These notes report only estimates from a machine-learned model of what the named methods would give, not calculations or measurements. Some random noise has been added.

For Fe at an interstitial site placed at the WSi2 (MoSi2 type)-on-Ge(110) interface (remark: an idealized interface), we find the surrogate r2SCAN dopant segregation energy to be about -2.98 eV.
In this work, the interface segregation energy (lowest-energy interface site minus semiconductor bulk site) for Be occupying one Si site sitting between the Sn (white tin) film and the SiGe(110) surface (remark: an idealized interface) at the surrogate r2SCAN level is -0.46 eV.
Q: What is the surrogate r2SCAN segregation energy (energy change on moving the dopant from inside the semiconductor to its most stable interface site) for Mg substituting for Ge sitting between the ScSi film and the Ge(001) surface (remark: an idealized interface)? A: -1.94 eV.
Result for interstitial S at the Si(111) face beneath a layer of Pt2Si (remark: an idealized interface), surrogate r2SCAN level, dopant segregation energy: about -0.66 eV.
Density functional theory with surrogate r2SCAN puts the segregation energy per dopant atom for the EuSi2/SiGe(001) heterointerface hosting a single N interstitial (remark: an idealized interface) at -3.4 eV.
We consider Cu at an interstitial site in the interfacial region of Pt/Si(001) (remark: an idealized interface), for which the surrogate r2SCAN bulk-to-interface segregation energy is -1.9 eV.
Q: What is the surrogate r2SCAN segregation energy (minimum dopant energy over interface sites minus its energy within the semiconductor) for substitutional Bi sitting between the Rh film and the Ge(110) surface (remark: an idealized interface)? A: -1.43 eV.
This section concerns a substitutional Bi atom at the interface of Si(111) with an overlayer of Ni3Sb (remark: an idealized interface), whose energy of segregation (dopant at the optimal interface site minus dopant in the semiconductor) in surrogate r2SCAN is -1.1 eV.
In the surrogate r2SCAN description of a single Ga atom replacing Si at the interface of Si(111) with an overlayer of Ni3Sn4 (remark: an idealized interface), the interface segregation energy (referenced to the dopant inside the semiconductor, negative if the best interface site attracts it) is -0.99 eV.
The segregation energy (dopant energy at the best interface site minus that inside the semiconductor) that surrogate r2SCAN assigns to interstitial Al located at the Ge(001)/Sn boundary (remark: an idealized interface) is -2.83 eV.
Turning to substitutional C at the interface of ErGa3 (relaxed from COD 1525486) on Ge(001) (remark: an idealized interface), the surrogate r2SCAN bulk-to-interface segregation energy amounts to -1.39 eV.
The table lists the surrogate r2SCAN segregation energy (dopant energy at the best interface site minus that inside the semiconductor) for the Ga_Si substitutional defect sitting between the SrGe film and the Si(110) surface (remark: an idealized interface) as about -0.3 eV.
Surrogate r2SCAN puts the best-site segregation energy for the Nb interstitial at the plane of contact between Ru (hcp) and SiGe(001) (remark: an idealized interface) at about -3.22 eV.
The short answer is that the surrogate r2SCAN segregation energy (negative when the best interface site is more stable than a site inside the semiconductor) for the ZrVSi/Ge(110) heterointerface hosting an extra Hf atom between lattice sites (remark: an idealized interface) is -3.91 eV.
Estimated interfacial segregation energy (energy at the preferred interface site, taking the semiconductor interior as zero) for the Hf2Ga/SiGe(001) interface with one In atom in place of a host Si atom (remark: an idealized interface) (surrogate r2SCAN): -1.1 eV.
